At the ML-r²SCAN level, the C_Ru + Ru_C antisite pair in ThRuC2 [Amm2, #38] (charge: 0) shows a swap energy ΔE_swap for two nearby atoms of 3.6 eV.
At the ML-r²SCAN and r²SCAN+rVV10 level, YZn8Co15S32 [R-3m, #166] shows an ε(0) of 13.
According to an ML model of a dielectric-dependent hybrid + SOC, the interface of KNb0.5Sb0.5O3 with KTaO3, pseudomorphic on KNb0.75Sb0.25O3(001) (remark: this method failed a lab check) has a valence band lineup (first layer measured from the second layer) of -0.2 eV.
At the ML-r²SCAN+rVV10 level, Mg2CdBi2 [P-3m1] shows a ΔHf of -0.2 eV per atom.
At the ML model of a dielectric-dependent hybrid + SOC level, β-Al1.5In0.5O3/β-AlGaO3 on β-AlGaO3(001) (remark: this method failed a lab check) shows a conduction band lineup (second layer measured from the first layer) of 0.2 eV.
At the ML-r²SCAN+rVV10 level, a film of Ti6O (0001) [P-31c] on YTaO4 (001) [P2/c] (remark: this method failed a lab check) shows an ideal work of separation (W_sep) of 3.0 J m⁻².
According to ML-r²SCAN, RbAl3P6O20 [C2221, #20] (temperature: 300 K) has a monoisotopic lattice thermal conductivity of 1.7 W/m·K.
At the ML-r²SCAN+rVV10 level, I4/m Ti4O5(001) on P4/mmm TaRu(101) (remark: this method failed a lab check) shows an ideal work of separation (W_sep) of 2.9 J m⁻².
At the ML-r²SCAN+rVV10 level, Cs3Pu3SbS8 [Pmma, #51] shows a plasma energy of 0.6 eV.
According to ML-r²SCAN, Sr2GeZn3Fe4 [P-4m2, #115] has a ΔHf of 0.0 eV per atom.
At the ML-HSE06 level, Ra7MgTa32O88 [P312, #149] shows a predicted E_gap of 5.0 eV.
According to ML-r²SCAN with HSE06 band edges, antisite Sn on the Se sublattice (Sn_{Se}) in Li4Sn3Te4Se4 [P212121, #19] (remark: further charges may be stable) has a charge-state transition level (0/−) referenced to the VBM of 1.5 eV.
According to ML-HSEsol, Cu8Zn4Ge4Te15Se [Cm, #8] has a predicted E_gap of 0.5 eV.
At the ML-r²SCAN level, ZnCuMo4O14 [P1, #1] shows a shear modulus G of 25 GPa.
According to an ML model of a dielectric-dependent hybrid + SOC, the interface of NaTaO3 with K0.5Ag0.5TaO3, pseudomorphic on KTaO3(001) (remark: this method failed a lab check) has a valence band lineup (first layer measured from the second layer) of -0.3 eV.
At the ML-r²SCAN level, NbB2 on O-terminated diamond(111) shows an areal energy density of the interface of -4.7 J m⁻².